Output of a DFT surrogate for possibly hypothetical materials (not simulated directly)

compound & space group & functional & electron effective mass [electron masses] \\
\hline
triclinic H24C19SN5O4F3 & P-1, #2 & ML-r2SCAN+rVV10 & 11.5 \\
Ca3Pa2Te4Se4 & I-43m & ML-r2SCAN+rVV10 & 9.8 \\
orthorhombic CuMg2P2N5 & Cmc21, #36 & ML-r2SCAN meta-GGA & 0.55 \\
GdSb3O4F4 & Pmm2 & ML-r2SCAN+rVV10 & 0.67 \\
trigonal Li3AgMo2O8 (lithium silver molybdenum oxide) & P-3m1, #164 & ML-r2SCAN meta-GGA & 6.3 \\
BaTa6O16 & Cm & ML-r2SCAN meta-GGA & 1.74 \\
Sr3CaRh2Se9 & P21/c & ML-r2SCAN meta-GGA & 1.40 \\
trigonal KHgAsCl6 & P312, #149 & ML-r2SCAN+U+rVV10 & 1.01 \\
rhombohedral LiRh3S3Br3Cl & R3m, #160 & ML-r2SCAN meta-GGA & 0.68 \\
triclinic Ba4HfTe4Pt4O26 & P-1, #2 & ML-r2SCAN meta-GGA & 2.9 \\
monoclinic Li2MgSnSe4 (lithium magnesium tin selenide) & Pc, #7 & ML-r2SCAN+rVV10 & 0.64 \\
monoclinic Ba2Sr3H10 (barium strontium hydride) & C2/m, #12 & ML-r2SCAN meta-GGA & 0.79 \\
monoclinic Ca2Ti3O8 (calcium titanium oxide) & C2/m, #12 & ML-r2SCAN+U & 2.38 \\
Nd3WO7 & C2 & ML-r2SCAN+U & 2.61 \\
monoclinic Zn2VF8 (zinc vanadium fluoride) & C2/m, #12 & ML-r2SCAN+U & 15.9 \\
Sn15Ge15H36Br4O10 & P-1 & ML-r2SCAN+rVV10 & 0.58 \\
monoclinic DyWO4Cl & C2/m, #12 & ML-r2SCAN meta-GGA & 1.42 \\
orthorhombic Bi2FeO3(SO4) & Pbcm, #57 & ML-r2SCAN+U+rVV10 & 0.76 \\
monoclinic SrCr(TeO3)2 & C2/c, #15 & ML-r2SCAN+U & 3.0 \\
monoclinic Na3(B12H12)Br & C2/c, #15 & ML-r2SCAN meta-GGA & 0.49 \\
triclinic Y4Ti2CrNi4O17 & P-1, #2 & ML-r2SCAN+U & 6.3 \\
monoclinic Ca6BiAs2PN10 & P21/c, #14 & ML-r2SCAN+rVV10 & 0.72 \\
tetragonal K4Mg3F10 (potassium magnesium fluoride) & I4/mmm, #139 & ML-r2SCAN meta-GGA & 0.58 \\
rhombohedral SrMgSbBr & R-3m, #166 & ML-r2SCAN+rVV10 & 0.40 \\